# Learned estimates of DFT results (not calculations)

formula & space group & system & functional & remark & ionization potential [eV] \\
\hline
orthorhombic ZnAl$_{2}$BaO$_{5}$(011) slab & #62 & from the bulk band edges & ML-HSE & - & 6.23 \\
orthorhombic Na$_{2}$NpO$_{5}$B(041) slab & #63 & from the bulk band edges & ML-r2SCAN+U & - & 4.53 \\
orthorhombic germanium monoselenide (GeSe) & #62 & (001) slab, from the bulk band edges & ML-r2SCAN+rVV10 & - & 4.91 \\
trigonal HfSr$_{4}$N$_{4}$(10$\bar{1}$0) slab & #143 & from the bulk band edges & ML-HSE & - & 2.46 \\
rhombohedral InGeSiP(01$\bar{1}$8) slab & #160 & from the bulk band edges & ML-r2SCAN+rVV10 & - & 4.96 \\
rhombohedral SrNi$_{2}$V$_{2}$O$_{8}$(01$\bar{1}$5) slab & #148 & from the bulk band edges & ML-HSE & - & 8.18 \\
AgZn2PrSe4 & I-42m & (110) surface, from the bulk band edges & ML-HSE & 4f levels left out & 5.82 \\
AgCNH2S2 & I-42d & (110) surface, from the bulk band edges & ML-r²SCAN & - & 5.75 \\
triclinic AuSbS$_{4}$(01$\bar{1}$) slab & #2 & from the bulk band edges & ML-HSE & - & 5.98 \\
rhombohedral IrZnBa$_{2}$O$_{6}$(01$\bar{1}$8) slab & #166 & from the bulk band edges & ML-r²SCAN & - & 5.26 \\
monoclinic antimony(III) oxyfluoride (SbOF) & #14 & (001) slab, from the bulk band edges & ML-r²SCAN & - & 6.02 \\
monoclinic CrFeF$_{6}$(11$\bar{1}$) slab & #12 & from the bulk band edges & ML-HSE & - & 10.25 \\